orthorhombic Au3Ca2La (Cmmm, #65) by ML-r²SCAN => interband contribution to ε_2 at 2 eV 6.1
orthorhombic AlAs3Sr3 (Pnma, #62) by ML-HSE06 => predicted band gap with SOC 1.3 eV